Approximate values from a learned model for possibly hypothetical materials:

- tetragonal ordered MgSn0.5Si0.5As2 in #82, vanadium dopant on a Sn site: ML-HSE06 (remark: further charges may be stable) (-/0) thermodynamic transition level above the valence band edge 0.54 eV
- monoclinic Mg2S3Zn in #9, point defect Sb_S: an ML model of the study of a defect (r2SCAN, against HSE06's band edges) (remark: further charges may be stable) formation energy of the defect with the Fermi level at mid-gap, under growth conditions that favour it 2.02 eV
- V2Ir3Zn in P4/mmm, (103) surface: an ML model of the study of adsorption in HSE06+D4 (starting from r2SCAN's structures) adsorption energy ΔE_F calculated with HSE06+D4 -1.68 eV
- Sr(111) on BaF2(111) (fluorite structure): ML-r2SCAN+rVV10 (remark: this method failed a lab check) work of separation 0.44 J/m^2
- V(110)–LiNbO3(11−20) (lithium niobate type) interface: ML-r2SCAN+rVV10 with HSE06 band edges Φ_Bn 0.71 eV
- BiTi8O7(010)/Ag2BaSnSe4(010): ML-r2SCAN+rVV10 with HSE06 band edges (remark: this method failed a lab check) Φ_Bn 0.40 eV
- orthorhombic ordered Al0.5Ga0.5I1.5Br0.5 in #33: ML-r²SCAN bulk modulus B 8.0 GPa
- orthorhombic AsCsLa2O11Pa2 in #57: ML-HSE06 low-frequency dielectric constant 17.6
- Ba3GeO5 in I4/mcm: ML-HSE06 predicted band gap E_g 4.45 eV
- monoclinic Cl6Cs3Pa in #14: ML-r2SCAN+rVV10 electron effective mass 3.0 m₀
- SiO2-Al2O3-HfO2 glass (molar ratio 74:10.5:15.5): ML-r2SCAN with HSE06's shift (remark: a learned potential made the glass; this method failed a lab check) predicted optical band gap E_g from the Tauc plot 6.34 eV
- SrTiO3(100)/BiGaO3(001) junction: ML-r2SCAN+rVV10 (remark: this method failed a lab check) work of separation 1.42 J/m^2
- NaI(110)/GeSe(100) heterojunction: ML-r2SCAN+rVV10 with HSE06 band edges ΔE_v (NaI relative to GeSe) -1.29 eV
- CsHgCl3 in Pnma: ML-r²SCAN predicted band gap E_g 2.64 eV
- junction between Cd0.4375Zn0.5625Se and ZnTe0.5625S0.4375 on a (001) InP substrate: ML-HSE06+SOC (remark: this method failed a lab check) ΔE_v (Zn0.5625Cd0.4375Se relative to ZnS0.4375Te0.5625) -0.54 eV
- In(101) on MoO3(100) (molybdite structure): ML-r2SCAN+rVV10 (remark: this method failed a lab check) work of separation 0.72 J/m^2
- triclinic CrO4Y in #2: ML-r2SCAN+U and HSE06 electronic dielectric constant 4.18
- monoclinic Cl2H6Mg3O6Pd in #12: ML-r2SCAN+rVV10 electron effective mass 3.3 m₀
- junction between Zn0.5Hg0.5Se and In0.4375Al0.25Ga0.3125As0.4375Sb0.5625 on a (001) InP substrate: ML-HSE06+SOC (remark: this method failed a lab check) ΔE_c (In0.4375Al0.25Ga0.3125As0.4375Sb0.5625 relative to Hg0.5Zn0.5Se) 0.84 eV
- rhombohedral BiLaO3 in #161: ML-r²SCAN low-frequency dielectric constant 23.5
- orthorhombic Bi6CaGeO39S9 in #19: ML-HSE06 predicted band gap E_g 5.57 eV
- rhombohedral ordered CaS0.5Se0.5 in #166, (10-14)-oriented surface: ML-r2SCAN+rVV10 ionization energy 4.96 eV
- junction between In0.4375Al0.1875Ga0.375As and Cd0.8125Hg0.1875Se on a (001) GaSb substrate: ML-HSE06+SOC (remark: this method failed a lab check) ΔE_c (Hg0.1875Cd0.8125Se relative to In0.4375Al0.1875Ga0.375As) -0.21 eV
- monoclinic CrLi3O8P2 in #12, (100)-oriented surface: ML-r2SCAN+rVV10 ionization energy 6.04 eV
- monoclinic Gd2Ge2Pt in #12: ML-r²SCAN bulk modulus B 100 GPa
- trigonal Al14B2GaSc2 in #164: ML-r²SCAN enthalpy of formation -0.14 eV atom⁻¹
- monoclinic CaGa3S8ScSiZn in #5: ML-r²SCAN electron effective mass 1.08 m₀
- Al2O3-TeO2-MgO glass (molar ratio 65.3:18.2:16.5): ML-r2SCAN+rVV10 (remark: a learned potential made the glass) elastic modulus (E) 137 GPa
- ScNi2/CdSe(000-1): ML-r²SCAN energy per unit interface area -0.23 J/m^2
- BiFeO3(11-20)/HfSiO4(101) heterojunction: ML-r2SCAN+rVV10 with HSE06 band edges ΔE_v (BiFeO3 relative to HfSiO4) 0.81 eV
- AgMg(110)–LiCl(110) (rock salt type) interface: ML-r2SCAN+rVV10 with HSE06 band edges Φ_Bn 3.25 eV
- ZrNbTe4 (2L): ML-r2SCAN+rVV10 (remark: this method failed a lab check) work of separation 0.364 J/m^2